Crystal & Symmetry & System & Method & Result \\
\hline
BaTa$_{2}$O$_{6}$ & C2/m & - & ML-HSE06 & predicted least direct gap 5.88 eV \\
CaZnAgS & P$\bar{1}$ & - & ML-r²SCAN & highest plasma frequency 4.50 eV \\
Na$_{3}$AuTi$_{2}$O$_{7}$ & C222$_{1}$ & - & ML-r2SCAN shifted to the HSE06 gap & efficiency of an ideal solar cell 0.5 μm thick by direct absorption 0.3 % \\
Zn$_{2}$Mn$_{3}$O$_{8}$ & P6$_{3}$mc & - & ML-r2SCAN+U & longitudinal sound speed 7.03 km/s \\
Rb3(B12H12)Cl & R-3m & - & ML-r²SCAN & Debye temperature 338 K \\
SrAg8Te4 & I4/mmm & - & ML-r²SCAN & rms Fermi velocity 4.95 ×10⁵ m/s \\
AgCd2F5 & Cmcm & at 300 K & ML-r²SCAN & median speed (heat carriers) 1.61 km/s \\
CaRh3SiB & P4mm & - & ML-r²SCAN & hydrostatic bulk modulus 166 GPa \\
Ti$_{4}$Mn$_{3}$Se$_{2}$O$_{6}$ & P2/m & - & ML-r²SCAN & interband ε2 (5 eV) 5.48 \\
BaCaGe2O6 & Pc & - & ML-r2SCAN+SOC & r2SCAN gap with the coupling 3.52 eV \\
KLiFe$_{2}$F$_{8}$ & P2$_{1}$2$_{1}$2$_{1}$ & - & ML-r2SCAN+U+rVV10 shifted to the HSE06 gap & direct absorption at 589 nm 0.0 per μm \\
La$_{3}$Au$_{4}$Si$_{4}$ & Immm & - & ML-r²SCAN & interband ε2 (1.5 eV) 18.3 \\